Estimated by a model fitted to DFT

Pd$_4$S(100) on top of Ni$_2$Si(001) / surrogate r2SCAN+rVV10 / work per unit area to separate the interface into two free surfaces: 4.21 J/m^2
HfN(100) on top of NiSi(001) / surrogate r2SCAN+rVV10 / work per unit area to separate the interface into two free surfaces: 2.57 J/m^2
HoTe(100) on top of Hf(0001) / surrogate r2SCAN+rVV10 / work per unit area to separate the interface into two free surfaces: 2 J/m^2
Au(110) on top of ScAlO$_3$(100) / surrogate r2SCAN+rVV10 (remark: this method failed a lab check: work of separation) / work per unit area to separate the interface into two free surfaces: 1.09 J/m^2
C2/m NbAs2(20-1) on Fm-3m Ac(111) / surrogate r2SCAN+rVV10 / work per unit area to separate the interface into two free surfaces: 2.46 J/m^2
BaCu$_2$Se$_2$(001) on top of YPtSb(110) / surrogate r2SCAN+rVV10 / work per unit area to separate the interface into two free surfaces: 1.64 J/m^2
Sr$_4$P$_2$O(001) on top of SiO$_2$(100) [I$\bar{4}$2d] / surrogate r2SCAN+rVV10 / work per unit area to separate the interface into two free surfaces: 1.98 J/m^2
Ti$_5$Si$_3$(10$\bar{1}$1) on top of Ba$_2$Bi$_2$O$_5$(10$\bar{1}$) / surrogate r2SCAN+rVV10 (remark: this method failed a lab check: work of separation) / work per unit area to separate the interface into two free surfaces: 2.07 J/m^2